# Values estimated by a neural network for possibly hypothetical materials

Ti8Mo2Mn (C2/m); ML-r²SCAN; hydrostatic bulk modulus 125 GPa
LiLaGe2 (Pnma); ML-r²SCAN; hydrostatic bulk modulus 58 GPa
Zr6CoGe2 (P-62m); ML-r²SCAN; hydrostatic bulk modulus 121 GPa
Ga1 Ir1 Pd1 Zn1 (P4mm, tetragonal); ML-r²SCAN; hydrostatic bulk modulus 199 GPa